Compound  Method  Electron barrier [eV]
Ba(110) on TiO2(101) (rutile structure)  ML-r²SCAN+rVV10 with HSE06 band edges  0.28
Sn(100)/La₂SiO₅(100) interface  ML-r²SCAN+rVV10 with HSE06 band edges  2.58